Surrogate-model predictions

We ran ML-estimated r2SCAN+rVV10 on diplatinum silicide (101) (I4/mmm) deposited on gallium germanium telluride (0001) (R-3m) (remark: this method failed a lab check: work of separation) and found that its work of separation W_sep is 1.1 J m-2.
When Pm-3m K3AuO(110) on P42/nmc HfO2(100) is calculated with ML-estimated r2SCAN+rVV10, the work of separation W_sep is 1.4 J m-2.
We ran ML-estimated r2SCAN+rVV10 on Fm-3m Au(100) on Fd-3m HfMo2(111) and found that its work of separation W_sep is 4.24 J m-2.
When molybdenum dioxide (010) (P2_1/c) deposited on Co2MnGe(100) (Fm-3m) is calculated with ML-estimated r2SCAN+rVV10, the work of separation W_sep is 2.39 J m-2.
We ran ML-estimated r2SCAN+rVV10 on Pm-3m SrMg(110) on F-43m AlSb(110) (remark: this method failed a lab check: work of separation) and found that its work of separation W_sep is 1.5 J m-2.
We ran ML-estimated r2SCAN+rVV10 on an iridium(001) coating on Sr-terminated strontium molybdate(IV) (001) (cubic perovskite structure) (remark: this method has passed no lab check, and failed one on pairs that react) and found that its work of separation W_sep is 1.83 J m-2.
When Ru5Si3(100) (Pbam) deposited on cadmium sulfide (10-10) (P6_3mc) is calculated with ML-estimated r2SCAN+rVV10 (remark: this method failed a lab check: work of separation), the work of separation W_sep is 1.7 J m-2.
When silicon carbide (110) (F-43m) deposited on KErTe2(10-14) (R-3m) is calculated with ML-estimated r2SCAN+rVV10, the work of separation W_sep is 1.23 J m-2.
When P-31c Ti3O(10-10) on Pm-3m ScPt(110) is calculated with ML-estimated r2SCAN+rVV10, the work of separation W_sep is 2.89 J m-2.
We ran ML-estimated r2SCAN+rVV10 on HfW2(100) (Fd-3m) deposited on BST50(100) (I4mm) [perovskite (110)] (remark: this method failed a lab check: work of separation) and found that its work of separation W_sep is 2.42 J m-2.
When silicon ditelluride (0001) (P-3m1) deposited on discandium carbide (01-11) (P-3m1) is calculated with ML-estimated r2SCAN+rVV10, the work of separation W_sep is 1.8 J m-2.
When pentatantalum trisilicide (101) (I4/mcm) deposited on pentamolybdenum trisilicide (101) (I4/mcm) is calculated with ML-estimated r2SCAN+rVV10, the work of separation W_sep is 6.01 J m-2.